Output of a DFT surrogate for materials that may not exist (not first-principles results):

## PuPaNa2Se4 (space group P2/m)
ML-HSE results
estimated band-gap energy: 0.00 eV

## AgIrCl5 (space group C2/c)
ML-HSE results
estimated band-gap energy: 0.06 eV

## PbNa2SiO4 (space group P63cm)
ML-HSE results
estimated band-gap energy: 4.46 eV

## Ra2HfRuO6 (space group I4/m)
ML-HSE results
estimated band-gap energy: 1.29 eV

## K3SrBiTe4 (space group Cm)
ML-HSE06 with spin-orbit coupling results
estimated band-gap energy: 1.46 eV

## Ba6AsS4 (space group Cmcm)
ML-HSE results
estimated band-gap energy: 0.00 eV

## Zn2PbZrO6 (space group R3)
ML-DD-r2SCANH with spin-orbit coupling results
estimated band-gap energy: 3.50 eV

## CaTeO3 (space group R-3c)
ML-GW (G0W0@r2SCAN) results
estimated band-gap energy: 5.18 eV

## Pt7Y34Se3S23 (space group Pc)
ML-HSE results
estimated band-gap energy: 0.00 eV

## GaHf2C (space group P63/mmc)
ML-HSE results
estimated band-gap energy: 0.00 eV

## Co5C2N4 (space group P63cm)
ML-HSE results
estimated band-gap energy: 0.00 eV

## ReAg3O5 (space group P3121)
ML-HSE results
estimated band-gap energy: 2.40 eV

## Y2BaTe4 (space group Fd-3m)
ML-HSE results
estimated band-gap energy: 1.98 eV

## Sn2K4Si3O12 (space group R-3c)
ML-PBE0 results
estimated band-gap energy: 5.78 eV

## BiNiO4 (space group Pnc2)
ML-HSE results
estimated band-gap energy: 0.34 eV

## CdDy6La2CaO14 (space group P-1)
ML-HSE results
remark: 4f levels left out
estimated band-gap energy: 4.89 eV